Values estimated by a neural network for materials that may not exist (not simulated directly):

Calculations on Rh2Ir6Ga18Zr9 (C2/c, no. 15) with ML-r2SCAN meta-GGA yield an interband ε2 (0.75 eV) of 37.4.